Surrogate-model predictions

- PmPo(100) [Fm-3m] on TiAl3(101) [I4/mmm]: ML-predicted r²SCAN+rVV10 work of separation 1.63 J m-2
- R3m Ga3PO7(11-20) on P63mc BeO(11-20): ML-predicted r²SCAN+rVV10 work of separation 1.73 J m-2
- Yb(100) [Fm-3m] on CaSnO3(010) [Pnma]: ML-predicted r²SCAN+rVV10 (remark: this method failed a lab check: work of separation) work of separation 3.05 J m-2
- Pd(110) [Fm-3m] on In4Sn3O12(001) [P-1]: ML-predicted r²SCAN+rVV10 (remark: this method failed a lab check: work of separation) work of separation 1.94 J m-2
- Cmcm Hf3AlN(001) on Cmcm ZrGe2(021): ML-predicted r²SCAN+rVV10 work of separation 2.83 J m-2
- Pt(100) [Fm-3m] on Mg2Ge(110) [Fm-3m]: ML-predicted r²SCAN+rVV10 (remark: this method failed a lab check: work of separation) work of separation 3.94 J m-2
- Cr2AlC(0001) [P6_3/mmc] on ScGe(001) [Cmcm]: ML-predicted r²SCAN+rVV10 work of separation 3.39 J m-2
- Y4C5(100) [Pbam] on Rh(111) [Fm-3m]: ML-predicted r²SCAN+rVV10 work of separation 2.52 J m-2
- Hf2Si(101) [I4/mcm] on MoC(10-10) [P-6m2]: ML-predicted r²SCAN+rVV10 work of separation 4.19 J m-2
- LaAlO3(0001) [R-3c] on GeF2(101) [P2_12_12_1]: ML-predicted r²SCAN+rVV10 work of separation 1.3 J m-2
- Ti3Al(0001) [P6_3/mmc] on TiTe2(0001) [P-3m1]: ML-predicted r²SCAN+rVV10 work of separation 1.72 J m-2
- Co2FeAl(110) [Fm-3m] on InP(100) [F-43m]: ML-predicted r²SCAN+rVV10 (remark: this method failed a lab check: work of separation) work of separation 2.64 J m-2
- YZn(110) [Pm-3m] on SrHfO3(001) [Pnma]: ML-predicted r²SCAN+rVV10 (remark: this method failed a lab check: work of separation) work of separation 1.6 J m-2
- PdAs2(110) [Pa-3] on Nb5Te4(100) [I4/m]: ML-predicted r²SCAN+rVV10 work of separation 0.69 J m-2
- Immm Nb3B4(101) on I4/mmm Pt2Si(101): ML-predicted r²SCAN+rVV10 work of separation 3.49 J m-2
- WSi2(001) [I4/mmm] on RuGe(100) [P2_13]: ML-predicted r²SCAN+rVV10 (remark: this method failed a lab check: work of separation) work of separation 3.91 J m-2